At the ML-r2SCAN+rVV10 level, Cr(110) on Al2SiO5(001) (andalusite structure) (remark: this method failed a lab check) shows a work of separation of 1.46 J/m2.

According to ML-r2SCAN+rVV10, Os(0001) on LaOCl(001) (matlockite structure) (remark: this method failed a lab check) has a work of separation of 0.56 J/m2.

According to ML-r2SCAN+rVV10, a Rh(111)/Cu<sub>2</sub>O(111) (cuprite structure) stack (remark: this method failed a lab check) has a work of separation of 2.43 J/m2.

According to ML-r2SCAN+rVV10, Cd(0001) on SrO(110) (rock salt structure) (remark: this method failed a lab check) has a work of separation of 1.15 J/m2.

According to ML-r2SCAN+rVV10, a TiN(001)/BaO(001) (rock salt structure) stack (remark: this method failed a lab check) has a work of separation of 0.73 J/m2.

According to ML-r2SCAN+rVV10, a Ba(110)/TiO<sub>2</sub>(110) (brookite structure) stack (remark: this method failed a lab check) has a work of separation of 1.99 J/m2.

At the ML-r2SCAN+rVV10 level, a Cu<sub>3</sub>Au(111)/O-terminated PdCoO<sub>2</sub>(0001) (delafossite structure) stack (remark: this method failed a lab check) shows a work of separation of 2.63 J/m2.

According to ML-r2SCAN+rVV10, a Ce(001)/MoO<sub>2</sub>(−101) (tugarinovite structure) stack (remark: this method failed a lab check) has a work of separation of 3.15 J/m2.

At the ML-r2SCAN+rVV10 level, a Cu(001)/ReB<sub>2</sub>(11−20) (rhenium diboride structure) stack (remark: this method failed a lab check) shows a work of separation of 4.06 J/m2.

According to ML-r2SCAN+rVV10, TiAl(101) on Nb-ended Nb2AlC(0001) (211 MAX structure) (remark: this method failed a lab check) has a work of separation of 4.37 J/m2.

At the ML-r2SCAN+rVV10 level, an AgMg(110)/TaN(10−10) (tungsten carbide structure) stack (remark: this method failed a lab check) shows a work of separation of 1.64 J/m2.

At the ML-r2SCAN+rVV10 level, an Al(111)/Sc<sub>2</sub>O<sub>3</sub>(110) (bixbyite structure) stack (remark: this method failed a lab check) shows a work of separation of 1.09 J/m2.

According to ML-r2SCAN+rVV10, a Rh(001)/BaWO<sub>4</sub>(101) (scheelite structure) stack (remark: this method failed a lab check) has a work of separation of 0.78 J/m2.

According to ML-r2SCAN+rVV10, a Ru(0001)/KMgF<sub>3</sub>(110) (cubic perovskite structure) stack (remark: this method failed a lab check) has a work of separation of 0.65 J/m2.

According to ML-r2SCAN+rVV10, a TiN(001)/SnO<sub>2</sub>(101) (rutile structure) stack (remark: this method failed a lab check) has a work of separation of 2.23 J/m2.

At the ML-r2SCAN+rVV10 level, an Al(001)/Li<sub>2</sub>CO<sub>3</sub>(001) (zabuyelite structure) stack (remark: this method failed a lab check) shows a work of separation of 0.25 J/m2.

At the ML-r2SCAN+rVV10 level, Fe(110) on CuAlO2(01−12) (delafossite structure) (remark: this method failed a lab check) shows a work of separation of 1.80 J/m2.

At the ML-r2SCAN+rVV10 level, an Au(111)/PdCoO<sub>2</sub>(01−11) (delafossite structure) stack (remark: this method failed a lab check) shows a work of separation of 1.55 J/m2.

According to ML-r2SCAN+rVV10, Ir(111) on LiYF4(101) (scheelite structure) (remark: this method failed a lab check) has a work of separation of 0.49 J/m2.

According to ML-r2SCAN+rVV10, a Hf(0001)/Pt<sub>2</sub>Si(100) (ThH2 structure) stack (remark: this method failed a lab check) has a work of separation of 4.40 J/m2.

According to ML-r2SCAN+rVV10, a Ca(001)/K-terminated KMgF<sub>3</sub>(001) (cubic perovskite structure) stack (remark: this method failed a lab check) has a work of separation of 0.28 J/m2.

At the ML-r2SCAN+rVV10 level, Au(111) on MgF2(100) (rutile structure) (remark: this method failed a lab check) shows a work of separation of 0.29 J/m2.

According to ML-r2SCAN+rVV10, a Ce(001)/TaN(11−20) (ε-TaN structure) stack (remark: this method failed a lab check) has a work of separation of 2.99 J/m2.

According to ML-r2SCAN+rVV10, an AgMg(110)/ZrO2-terminated BaZrO<sub>3</sub>(001) (cubic perovskite structure) stack (remark: this method failed a lab check) has a work of separation of 1.03 J/m2.